## non-crystalline Ta0.61P0.39O2.5
ML-r2SCAN+rVV10 results
remark: a learned potential made the glass
E-modulus: 74 GPa

## amorphous Hf73Al16Ti11 oxide
ML-r2SCAN+rVV10 results
remark: a learned potential made the glass
E-modulus: 149 GPa

## non-crystalline Si0.75Ca0.19B0.06O1.78
ML-r2SCAN+rVV10 results
remark: a learned potential made the glass
E-modulus: 62 GPa

## amorphous Fe50B38Ta12
ML-r²SCAN results
remark: a learned potential made the glass; the modulus is about 15% above a fully relaxed glass's
E-modulus: 221 GPa